Approximate values from a learned model for real and hypothetical materials.

ML-GGA-PBEsol run on PuNi in P21/m finished: resistivity ρ at 300 K = 71 μΩ-cm
ML-r²SCAN run on Hf2MnPd in P4/mmm finished: resistivity ρ at 300 K = 18.7 μΩ-cm
ML-PBEsol with spin–orbit coupling run on YNi2Ga in Pnma finished: resistivity ρ at 300 K = 51 μΩ-cm
ML-r²SCAN run on ZrNi2Si2 in I4/mmm finished: resistivity ρ at 300 K = 11.9 μΩ-cm
ML-r²SCAN run on Pd3Pt4Cu in C2/m finished: resistivity ρ at 300 K = 19.7 μΩ-cm
ML-r²SCAN run on YFeAl in Imma finished: resistivity ρ at 300 K = 36.1 μΩ-cm
ML-r²SCAN run on Ti5Bi3N in P63/mcm finished: resistivity ρ at 300 K = 132 μΩ-cm
ML-r²SCAN run on BaCaBe2Si2 in C2/m finished: resistivity ρ at 300 K = 80 μΩ-cm
ML-r²SCAN run on YTm2Al2Sn in C2221 finished: resistivity ρ at 300 K = 52 μΩ-cm
ML-r²SCAN run on SrCuSi in P63/mmc finished: resistivity ρ at 300 K = 23.0 μΩ-cm
ML-r²SCAN run on Hf6TaTi2GeAs6 in P6/mmm finished: resistivity ρ at 300 K = 63 μΩ-cm
ML-GGA-PBEsol run on CsLaScS4 in Pmmm finished: resistivity ρ at 300 K = 45.9 μΩ-cm
ML-GGA-PBEsol run on Y2Pt2Si in C2/c finished: resistivity ρ at 300 K = 66 μΩ-cm
ML-r²SCAN run on Zr4F5C4N5 in P-3m1 finished: resistivity ρ at 300 K = 66 μΩ-cm
ML-r²SCAN run on L12 NiPd3 finished: resistivity ρ at 300 K = 6.4 μΩ-cm
ML-PBEsol with spin–orbit coupling run on MgAs2 in P21/m finished: resistivity ρ at 300 K = 74 μΩ-cm
ML-r²SCAN run on MgGa5O8 in F-43m finished: resistivity ρ at 300 K = 53 μΩ-cm
ML-r²SCAN run on TaW2As in P4/nmm finished: resistivity ρ at 300 K = 23.9 μΩ-cm
ML-r²SCAN run on CaAu2Ga5 in Immm finished: resistivity ρ at 300 K = 21.6 μΩ-cm
ML-GGA-PBEsol run on TeCuAl3 in Cmcm finished: resistivity ρ at 300 K = 20.8 μΩ-cm
ML-GGA-PBEsol run on Mn3Ni4Zn in C2/m finished: resistivity ρ at 300 K = 13.2 μΩ-cm
ML-r²SCAN run on PtAu2 in I4/mmm finished: resistivity ρ at 300 K = 4.19 μΩ-cm
ML-r²SCAN run on InPtGa4 in Cmcm finished: resistivity ρ at 300 K = 24.2 μΩ-cm
ML-GGA-PBEsol run on Fe15Co in Pm-3m finished: resistivity ρ at 300 K = 9.6 μΩ-cm
ML-r²SCAN run on SrPd2Sn in Fm-3m finished: resistivity ρ at 300 K = 41.5 μΩ-cm
ML-r²SCAN run on Ca3CuZn3 in C2/m finished: resistivity ρ at 300 K = 30.7 μΩ-cm
ML-r²SCAN run on Y7Cu5Sn7Ir7Au7 in Amm2 finished: resistivity ρ at 300 K = 52 μΩ-cm
ML-r²SCAN run on Ca6Rh2Pd in Immm finished: resistivity ρ at 300 K = 36.7 μΩ-cm
ML-GGA-PBEsol run on BaZn2Sb2Ir2 in P21/m finished: resistivity ρ at 300 K = 48 μΩ-cm
ML-r²SCAN run on MgRh2IrC in P4/mmm finished: resistivity ρ at 300 K = 23.9 μΩ-cm
ML-r²SCAN run on Nb3Mo3W2O2 in P2/m finished: resistivity ρ at 300 K = 24.2 μΩ-cm
ML-PBEsol with spin–orbit coupling run on Sc4AsTe3 in Cmmm finished: resistivity ρ at 300 K = 41.2 μΩ-cm